# Output of a DFT surrogate for possibly hypothetical materials

ZrMo2O8 (P-3m1); ML-DFT-HSE06; ε_inf: 3.6
CaSiB4 (Pbam); ML-DFT-r2SCAN; r2SCAN electronic dielectric constant: 12
Mg6Ta3InN10 (Fm-3m, no. 225); ML-DFT-r2SCAN; r2SCAN electronic dielectric constant: 7.8
LaAgO2 (P2_1/c, no. 14); ML-DFT-r2SCAN; r2SCAN electronic dielectric constant: 5.2
AgHg2GaSe4 (I-42m, no. 121); ML-DFT-HSE06; ε_inf: 9
Cs3RbBa8H20 (P2/c, no. 13); ML-DFT-r2SCAN; r2SCAN electronic dielectric constant: 3.4
Ra4SiS2 (I-42d, no. 122); ML-DFT-r2SCAN; r2SCAN electronic dielectric constant: 9
TiFeO4 (I4_1md, no. 109); ML-DFT-HSE06; ε_inf: 8
CsAg(BF4)2 (R-3, no. 148); ML-DFT-r2SCAN; ε_inf: 2.0
K2Ba2O3 (C2/m, no. 12); ML-DFT-r2SCAN; r2SCAN electronic dielectric constant: 3.4
MgB2Se2S2 (R-3m, no. 166); ML-r²SCAN and r²SCAN+rVV10; ε_inf: 5.5
CsCl (Fm-3m); ML-r²SCAN and r²SCAN+rVV10; ε_inf: 2.4